Approximate values from a learned model for known or invented materials

ML-r2SCAN gives Cs3K3In3As5 (P-3) a static permittivity of 12.7.
ML-r2SCAN+rVV10 predicts that Ba2 Pt1 Sn3 (Fmmm) has a bulk modulus of 47.3 GPa.
ML-HSE06 + SOC gives the Ga0.9375In0.0625P/Al0.0625Ga0.9375As0.75Sb0.25 interface on a (001) InP substrate (remark: this method failed a lab check) a hole barrier from the first layer into the second of -0.33 eV.
ML-r2SCAN+rVV10 gives the I4 Na1 Y1 (010) surface (P2/c) an ionization potential of 6.73 eV.
ML-r2SCAN+rVV10 with HSE06 band edges predicts that Sb substituting for Te in Ba1 Te3 (P-421m) (Δμ at the growth limit of lowest defect ΔH_f) (remark: further charges may be stable) has a formation energy with Fermi level in mid gap of 0.72 eV.
ML-HSE06 on a learned potential's paths gives Sc diffusion via vacancies in O4 P1 Sc1 (I41/amd) (ion charge: 3, path: the easiest) a migration barrier of 2.58 eV.
ML-r2SCAN+rVV10 gives the Be2 Li1 O3 Rb1 (010) surface (Pc) an ionization potential of 4.26 eV.
ML-r2SCAN+rVV10 gives R-3m Ba3As2O8(01-12) on I4mm BaSrTi2O6(100) [perovskite (110)] (remark: this method failed a lab check) a work of separation of 1.16 J/m².
ML-r2SCAN gives Rh2AlGa (Fm-3m) a plasma frequency of 4.95 eV.
ML-r2SCAN gives ErPt2 on BP(001) an interface energy of 0.86 J/m².
ML-r2SCAN predicts that Cu1 Na3 Nb2 O12 Y2 (P-1) has a bulk modulus of 104 GPa.
ML-HSE06 + SOC gives the Ga0.3125In0.6875As/In0.9375Al0.0625As0.5P0.5 interface on a (001) In0.75Al0.25As substrate (remark: this method failed a lab check) an electron barrier from the first layer into the second of 0.28 eV.
ML-r2SCAN predicts that amorphous Si28.7Mg8.1O58.8N4.4 (remark: a learned potential made the glass) has an estimated gap with tail states of 3.97 eV.
ML-HSE06 predicts that CaHfGa3Ni4 (Pmm2) has an estimated band gap of 0.00 eV.
ML-r2SCAN gives Cd1 F2 Mn1 S1 (Fmmm) a hole mass of 1.29 m_e.
ML-HSE06 gives the Cr1 La4 O1 Se6 (110) surface (Pmn21) (from the bulk band edges) an ionization potential of 4.94 eV.
ML-r2SCAN+rVV10 with HSE06 band edges predicts that the tetragonal BaS3(001)/cubic InP(111)B heterojunction has a valence offset (film less substrate) of -0.66 eV.
ML-r2SCAN gives a stack with a mixed oxide of lanthanum (75%) and technetium (25%) between amorphous SiO2 and amorphous HfO2 (remark: a learned potential made the glass; this method failed a lab check; the HfO2 is largely crystalline) a threshold shift of -0.533 V.
ML-r2SCAN+rVV10 with HSE06 band edges gives Au(110)/single-layer HfS2 (remark: this method failed a lab check) an electron barrier of 0.29 eV.
ML-r2SCAN+rVV10 predicts that orthorhombic NdRhO3(100) with an orthorhombic Hf3AlN(001) overlayer (remark: this method failed a lab check) has a work of separation of 4.79 J/m².
ML-r2SCAN+rVV10 gives Pt(111) on Zr-ended CaZrO3(010) (orthorhombic perovskite structure) (remark: this method failed a lab check) a work of separation of 1.55 J/m².
ML-r2SCAN with HSE06 band edges predicts that F substituting for O in pyrite-type ZnO2 (remark: further charges may be stable) has a transition level above valence band (+1/0) of 0.55 eV.
ML-HSE06 predicts that Sr2Zn2ZrGe3O12 (I41/acd) has an estimated band gap of 4.63 eV.
ML-r2SCAN predicts that Ag2 F14 Mg1 Zr2 (C2/m) (remark: without LO-TO splitting) has a top optical phonon of 626 cm⁻¹.